Learned estimates of DFT results for real and hypothetical materials (not first-principles results)

| Formula | Symmetry | Case | Theory | Remark | Result |
|---|---|---|---|---|---|
| monoclinic Ni5Pb3 | C2/c | (100) surface | ML-r2SCAN | - | work function Φ 4.10 eV |
| triclinic Y4Bi6Sb3AsO25 | P1 | - | ML-r2SCAN | - | optical permittivity ε_opt 4.90 |
| orthorhombic Li3SrCuN2 | Imma | (211) surface | ML-r²SCAN+rVV10 | - | surface energy 0.95 J/m2 |
| amorphous Cu55Hf45 oxynitride with 46% N | - | - | ML-r²SCAN+rVV10 | a learned potential made the glass | energy of formation -1.84 eV per atom |